Surrogate-model predictions

formula	functional	remark	result
I-42d ZnSnP2(100) on I-4 Cu2ZnSnS4(100)	ML-r2SCAN+rVV10	-	interface separation energy 2.01 J m-2
Ir$_3$Si(001)/Ru$_2$Si(001) junction	ML-r2SCAN+rVV10	-	interface separation energy 4.74 J m-2
CuZn(110)/scheelite-structured CaWO$_4$(001)	ML-r2SCAN+rVV10	this method failed a lab check: a work of adhesion's change between two substrates	work of interfacial separation per unit area 0.44 J m-2
YPt$_2$(110)/HfRu(110) junction	ML-r2SCAN+rVV10	-	interface separation energy 3.92 J m-2